These calculated values have been blurred a little, so none is exact.

For a pair made of Si-site As and Si-site B in α-quartz SiO2 (P3_221) (remark: the host may rearrange around As_Si–B_Si(-2)), we find the approximate DFT-HSE06 metastable (-/2-) level relative to the valence band maximum to be about 5.0 eV.
The approximate DFT-r2SCAN data give the segregation energy from bulk Ge for substitutional S on the Ge site at the GaAs/Ge(001) interface (1.55×10¹⁴ per cm²) as -0.62 eV.
Method: approximate DFT-HSE06; property: pair binding energy (neutral defects, positive means attraction); structure: a pair made of Hf-site Lu and Hf-site W in baddeleyite-type HfO2; value: about 3.06 eV.
The short answer is that the approximate DFT-HSE06 pair binding energy ((B_Si–B_Si)′ from B_Si′ + B_Si^×, positive means attraction) for a pair made of Si-site B and Si-site B in beta-SiC is -0.06 eV.
Modelling a pair made of S-site C and S-site N in 2H-WS2 (remark: C_S–N_S(-2) has its parts in two layers) with approximate DFT-HSE06, one finds that the (-/2-) level relative to the valence band maximum is 1.02 eV.
